Rough figures, taken from calculations and perturbed at random

With approximate r2SCAN, we obtain for iron diffusing interstitially in Y$_{3}$Al$_{5}$O$_{12}$ (YAG) (Ia$\bar{3}$d, #230) (garnet, +3 charge state, unpaired electrons: 5) a migration barrier in all three dimensions of 0.92 eV. Calculations on bromine diffusing interstitially in BeO (beryllium oxide) (P6$_{3}$mc, #186) (wurtzite, +1 charge state) with approximate HSE06 yield a migration energy in the (0 0 1) plane of 2.3 eV. With approximate r2SCAN, we obtain for N migration by the interstitial mechanism in NiSi2 (Fm-3m) (fluorite-type) (remark: The final single points moved r2SCAN's barrier by +0.14 eV, so it depends on the k-points, or on which electronic state a run finds) a migration barrier in all three dimensions of 0.47 eV. Calculations on substitutional carbon neighboring substitutional gallium in c-silicon with approximate HSE06 yield a binding energy of the complex (p-type limit, E$_{F}$ = E$_{v}$, isolated defects minus complex) of 0.52 eV. With approximate r2SCAN, we obtain for germanium diffusing interstitially in SiO$_{2}$ (silica) (P3$_{2}$21, #154) (α-quartz, neutral) (remark: r2SCAN's barrier changed by +0.38 eV from the smaller supercell to the larger, so it may not be converged in the cell's size; The lowest form's or the saddle's largest moves, in the smaller cell and then in HSE06, add up to over 0.8 Å, so HSE06's value is less sure) a migration barrier height along [0 0 1] of 1.25 eV. Calculations on Al migration by the interstitial mechanism in WSe2 (P63/mmc) (bulk 2H, charge +1) with approximate HSE06 yield a migration energy in the (0 0 1) plane of 1.5 eV. With approximate HSE06, we obtain for substitutional lithium on the zinc site neighboring substitutional tungsten on the indium site in InGaZnO$_{4}$ (IGZO) (P2/m, #10) (compositionally ordered alloy) a binding energy of the complex (neutral pair from neutral constituents, isolated defects minus complex) of 2.98 eV. Calculations on substitutional magnesium on the hafnium site neighboring substitutional silicon on the hafnium site in ordered Hf$_{0.5}$Zr$_{0.5}$O$_{2}$ (Pc, #7) (compositionally ordered alloy) with approximate HSE06 yield a binding energy of the complex (E$_{F}$ = E$_{v}$ + E$_{g}$/2, isolated defects minus complex) of 0.78 eV. Calculations on Fe on Ga's site next to Zr on Ga's site in beta-Ga2O3 (C2/m) with approximate HSE06 yield a binding energy of the complex (E$_{F}$ = E$_{v}$ + E$_{g}$/2, isolated defects minus complex) of 0.08 eV. With approximate HSE06, we obtain for Al on Si's site next to a vacancy of C in 3C-SiC (F-43m) (remark: Al_Si(0) may not be converged) a binding energy of the complex (neutral pair from neutral constituents, isolated defects minus complex) of 2.8 eV. With approximate HSE06, we obtain for aluminum-vacancy-assisted migration of aluminum-site germanium in Al$_{2}$O$_{3}$ (alumina) (R$\bar{3}$c, #167) (corundum, -2 charge state) a migration energy in the (0 0 1) plane of 2.49 eV. Calculations on iron diffusing interstitially in AlN (aluminum nitride) (P6$_{3}$mc, #186) (wurtzite, +2 charge state) with approximate r2SCAN (remark: At the highest saddle the closed shell isn't the lowest electronic state; If the spin changes on the way, to 4 unpaired electrons, the barrier in r2SCAN could be as low as 1.30 eV; In HSE06 the form with 4 unpaired electrons is 0.10 eV lower, and its own barrier is 1.11 eV; If the spin changes on the way, to 2 unpaired electrons, the barrier in r2SCAN in the smaller cell could be as low as 1.97 eV) yield a migration energy in the (0 0 1) plane of 3.46 eV. Calculations on substitutional zirconium on the lanthanum site neighboring a lanthanum monovacancy in hexagonal lanthanum oxide with approximate HSE06 (remark: the host may rearrange around Zr_La–v_La(+1); the host may rearrange around v_La(0)) yield a binding energy of the complex ((Zr$_\text{La}$-V$_\text{La}$)$^{+1}$ from Zr$_\text{La}^{+1}$ + V$_\text{La}^{0}$, isolated defects minus complex) of 0.71 eV. With approximate HSE06, we obtain for a phosphorus antisite on the indium site neighboring a phosphorus antisite on the indium site in ZB indium phosphide a (+2/0) level's depth below the conduction band minimum of 0.34 eV. Calculations on chromium diffusing interstitially in ZnTe (zinc telluride) (F$\bar{4}$3m, #216) (zinc-blende, neutral, unpaired electrons: 4) with approximate r2SCAN (remark: The search reached its limit of time before it had tried every likely hop, so a lower path is likelier than usual; In r2SCAN, at the highest saddle, a mostly filled level lies 0.15 eV above the host's conduction edge, so with that method's gap the defect may not hold this charge there; The lowest form's or the saddle's largest moves, in the smaller cell and then in HSE06, add up to over 0.8 Å, so HSE06's value is less sure) yield a migration barrier in all three dimensions of 0.74 eV. Calculations on substitutional carbon on the nitrogen site neighboring substitutional carbon on the silicon site in beta-silicon nitride with approximate HSE06 yield a (+1/0) level relative to the valence band maximum of 1.34 eV. Calculations on F on O's site next to a vacancy of O in cubic Y2O3 (Ia-3) with approximate HSE06 (remark: F_O–v_O(-1) has rearranged away from the named sites) yield a (-1/-2) level relative to the valence band maximum of 5.42 eV. With approximate HSE06, we obtain for substitutional boron neighboring substitutional tin in C (carbon) (Fd$\bar{3}$m, #227) a donor ionization energy (+1/0) of 4.21 eV. Calculations on potassium diffusing interstitially in HfO$_{2}$ (hafnium oxide) (Pca2$_{1}$, #29) (polar orthorhombic, +1 charge state) with approximate r2SCAN yield a migration barrier height along [1 0 0] of 1.93 eV. With approximate r2SCAN, we obtain for manganese diffusing interstitially in In$_{2}$O$_{3}$ (indium oxide) (Ia$\bar{3}$, #206) (bixbyite, +3 charge state, unpaired electrons: 4) (remark: r2SCAN's barrier changed by +0.40 eV from the smaller supercell to the larger, so it may not be converged in the cell's size) a migration barrier in all three dimensions of 1.03 eV. Calculations on niobium-vacancy-assisted migration of niobium-site zinc in Nb (niobium) (Im$\bar{3}$m, #229) (bcc) with approximate r2SCAN yield a migration barrier in all three dimensions of 0.68 eV. With approximate HSE06, we obtain for substitutional sulfur on the phosphorus site neighboring substitutional tellurium on the phosphorus site in zincblende gallium phosphide (F$\bar{4}$3m, #216) a binding energy of the complex (E$_{F}$ = E$_{v}$ + E$_{g}$/2, isolated defects minus complex) of -0.04 eV. With approximate HSE06, we obtain for a zirconium monovacancy in monoclinic zirconia (remark: the host may rearrange around v_Zr(0); the host may rearrange around v_Zr(-1); v_Zr can rearrange into a lower defect) a (0/-1) level's depth below the conduction band minimum of 3.49 eV. With approximate HSE06, we obtain for substitutional titanium on the molybdenum site neighboring a sulfur monovacancy in molybdenite (molybdenum disulfide) (P6$_{3}$/mmc, #194) a (-1/-2) level relative to the valence band maximum of 0.54 eV. With approximate HSE06, we obtain for substitutional zirconium on the scandium site neighboring hydrogen at an interstitial site in cubic scandium oxide (Ia$\bar{3}$, #206) a binding energy of the complex ((Zr$_\text{Sc}$-H$_\text{i}$)$^{+2}$ from Zr$_\text{Sc}^{+1}$ + H$_\text{i}^{+1}$, isolated defects minus complex) of -0.42 eV. With approximate HSE06, we obtain for substitutional copper on the zinc site neighboring an oxygen monovacancy in wurtzite zinc oxide (P6$_{3}$mc, #186) a binding energy of the complex ((Cu$_\text{Zn}$-V$_\text{O}$)$^{+1}$ from Cu$_\text{Zn}^{0}$ + V$_\text{O}^{+1}$, isolated defects minus complex) of 1.12 eV. Calculations on Be on Ga's site next to Mg on Ga's site in zinc-blende GaAs (F-43m) with approximate HSE06 yield a binding energy of the complex (neutral pair from neutral constituents, isolated defects minus complex) of 0.01 eV. With approximate HSE06, we obtain for an oxygen divacancy in HfSiO$_{4}$ (hafnium silicate) (I4$_{1}$/amd, #141) a (+4/+2) level relative to the valence band maximum of 3.22 eV. With approximate HSE06, we obtain for O on N's site next to a vacancy of B in BN (F-43m) a binding energy of the complex (neutral pair from neutral constituents, isolated defects minus complex) of 6.29 eV. With approximate r2SCAN, we obtain for H migration by the interstitial mechanism in Pt (Fm-3m) (fcc) a migration barrier in all three dimensions of 0.33 eV. With approximate HSE06, we obtain for Mg on Al's site next to a vacancy of La in rhombohedral LaAlO3 (R-3c) a (-3/-4) level relative to the valence band maximum of 1.04 eV. With approximate HSE06, we obtain for F on O's site next to a vacancy of O in rutile GeO2 (P42/mnm) a binding energy of the complex (neutral pair from neutral constituents, isolated defects minus complex) of 0.46 eV.